Properties predicted by machine learning for known or invented materials (not simulated directly)

ML-DFT-HSE06 run on Ca3P2 (I-42d, no. 122), (1 1 0) facet, from the bulk band edges finished: conduction band minimum below the vacuum level = 1.8 eV
ML-DFT-r2SCAN run on La2PdZn3 (Fmmm, no. 69) finished: ωp,min = 3.5 eV
ML-DFT-r2SCAN run on MoVFe6 (P-6m2, no. 187) finished: modulus of the electron spin polarization P(EF) = 27 %
ML-DFT-r2SCAN run on ZnAlON (Pmc2_1, no. 26) finished: maximum shear piezoelectric response d_shear = 8 pC/N
ML-DFT-r2SCAN run on LaNi4Ag8 (I4/mmm) finished: mass density = 10 g/cm^3
ML-DFT-r2SCAN run on MgSi (Immm, no. 71) finished: C12 = 38 GPa
ML-DFT-r2SCAN run on Ba(OH)Br (P6_3mc, no. 186) finished: ΔE(VB1–VB2) = 0.00 eV
ML-DFT-r2SCAN run on NiPd2Pt6 (F-43m, no. 216) finished: transverse acoustic velocity = 2.0 km/s
ML-r2SCAN with spin–orbit coupling run on C2H7N7O (P2_1/c, no. 14) finished: valence-band spin-splitting strength αv = 0.000 eV Å
ML-r2SCAN+rVV10 shifted to the HSE06 gap run on Cd2Cl3F (Pmm2, no. 25) finished: refractive index along the c axis at 589 nm = 1.8
ML-r2SCAN+rVV10 run on SnB6Se8 (P-3m1, no. 164) finished: predicted direct band gap = 1.7 eV
ML-DFT-r2SCAN run on MnFe6CoGe16 (P4/mmm, no. 123) finished: ρ0λ along the best axis = 28 ×10⁻¹⁶ Ω m²